Interstitial Cl in Mn2InSbO6 (space group P-1) was studied in an ML model of the study of a defect (r2SCAN+rVV10, against HSE06's band edges) (remark: further charges may be stable), where its formation energy of the defect with the Fermi level at mid-gap, under growth conditions that favour it equals 3.86 eV.
Within ML-r2SCAN with HSE06 band edges, Li on the Pb site (Li_{Pb}) in PbLi8O6 (space group #148) (in the growth that favours it most) (remark: further charges may be stable) is found to have a defect formation energy at mid-gap of 3.16 eV.
As incorporated on the Se sublattice (As_{Se}) in Sc2GeSe4 (space group #227) (in the growth that favours it most) was studied in ML-r2SCAN+rVV10 with HSE06 band edges (remark: further charges may be stable), where its defect formation energy at mid-gap equals 0.77 eV.
Within ML-r2SCAN with HSE06 band edges, Tb on Pd's site in Nb2Pd3Se8 (space group Pbam) (in the growth that favours it most) (remark: further charges may be stable) is found to have a defect formation energy at mid-gap of 1.60 eV.
Within ML-r2SCAN+rVV10 with HSE06 band edges, N incorporated on the Se sublattice (N_{Se}) in InSe (space group #160) (in the growth that favours it most) (remark: further charges may be stable) is found to have a defect formation energy at mid-gap of 2.34 eV.
Within an ML model of the study of a defect (r2SCAN, against HSE06's band edges), Fe incorporated on the Cu sublattice (Fe_{Cu}) in CdCu2GeTeS3 (space group #8) (remark: further charges may be stable) is found to have a formation energy of the defect with the Fermi level at mid-gap, under growth conditions that favour it of 0.61 eV.
Mg incorporated on the Y sublattice (Mg_{Y}) in YSi3N5 (space group #19) (in the growth that favours it most) was studied in ML-r2SCAN with HSE06 band edges (remark: further charges may be stable), where its defect formation energy at mid-gap equals 1.53 eV.
An interstitial H atom (H_{i}) in HgAg2GeTeO3 (space group #8) was studied in an ML model of the study of a defect (r2SCAN+rVV10, against HSE06's band edges) (remark: further charges may be stable), where its formation energy of the defect with the Fermi level at mid-gap, under growth conditions that favour it equals 0.60 eV.
La incorporated on the Ca sublattice (La_{Ca}) in Ga2CaS4 (space group #70) (in the growth that favours it most) was studied in ML-r2SCAN with HSE06 band edges (remark: further charges may be stable), where its defect formation energy at mid-gap equals -0.11 eV.
Al incorporated on the Mg sublattice (Al_{Mg}) in ZnCd2MgSe4 (space group #82) was studied in an ML model of the study of a defect (r2SCAN+rVV10, against HSE06's band edges, with one trapped carrier's self-interaction removed) (remark: further charges may be stable), where its formation energy of the defect with the Fermi level at mid-gap, under growth conditions that favour it equals -0.57 eV.
N on O's site in MgTi2O5 (space group Cmcm) (in the growth that favours it most) was studied in ML-r2SCAN with HSE06 band edges (remark: further charges may be stable), where its defect formation energy at mid-gap equals 2.15 eV.
Within ML-r2SCAN with HSE06 band edges, interstitial Se (Se_{i}) in Bi2Se3 (space group #12) (in the growth that favours it most) (remark: further charges may be stable) is found to have a defect formation energy at mid-gap of 1.06 eV.